# Neural-network predictions for known or invented materials (not simulated directly)

| Formula | Space group | Method | Remark | Estimated energy band gap [eV] |
|---|---|---|---|---|
| CrSO3·5H2O | P1, no. 1 | ML-r2SCAN+rVV10 | - | 2.0 |
| Mo1 O6 Ta2 | P42/mnm, no. 136 | ML-r2SCAN+U | - | 0.6 |
| Cu1 Ni5 Zn1 | P4/mmm, no. 123 | ML-r²SCAN | - | 0.0 |
| Ga1 Ni1 Pt1 Sc1 | P-6m2, no. 187 | ML-r²SCAN | - | 0.0 |
| Fe5 Re6 Si2 | C2/m, no. 12 | ML-PBEsol | - | 0.0 |
| Cu5 S3 | R-3m, no. 166 | ML-PBEsol | - | 0.0 |
| C18H28MgN14O2Se2 | P-1, no. 2 | ML-r2SCAN+rVV10 | - | 3.3 |
| Ba4 Ca6 Ga5 O30 V5 | P21212, no. 18 | ML-r²SCAN | - | 3.1 |
| At3 Cl3 Lu2 Rb2 | P-3, no. 147 | ML-r2SCAN+U+rVV10 | - | 0.6 |
| Mo4 Rh3 | P6/mmm, no. 191 | ML-r²SCAN | - | 0.0 |
| Ge5Fe3 | P4/mmm | ML-r²SCAN | - | 0.0 |
| Mg1 O7 P2 Sr1 | P21/c, no. 14 | ML-r²SCAN | - | 6.1 |
| B5 Pd2 Pt1 Rh6 Tm2 | P4mm, no. 99 | ML-r²SCAN | 4f levels left out | 0.0 |
| Ac7 Cd6 O23 Sr1 Zr2 | P1, no. 1 | ML-r2SCAN+U | - | 0.0 |
| Ag2GeF8 | C2/m | ML-r2SCAN+rVV10 | - | 0.9 |
| Er1 O6 Sb1 Sr2 | P21/c, no. 14 | ML-r²SCAN | 4f levels left out | 4.7 |